## MgRe₂N₄ in #194
ML-G0W0 with spin-orbit coupling results
predicted band gap: 1.05 eV

## Sc₆Al₃Ag₄B₂F₃₉ in #150
ML-HSE results
predicted band gap: 1.58 eV

## SrAgTeF in #129
ML-HSE results
predicted band gap: 2.30 eV

## (NH₄)₃Pb₃BiTe₄F₄ in #156
ML-HSE results
predicted band gap: 1.42 eV

## MgTi2ReO6 in R3
ML-HSE results
predicted band gap: 1.45 eV

## Bi₈Rh₇ in #115
ML-HSE results
predicted band gap: 0.00 eV

## MgAl₂TeSeS₂ in #13
ML-HSE results
predicted band gap: 2.93 eV

## CdPdO₃ in #4
ML-HSE results
predicted band gap: 2.09 eV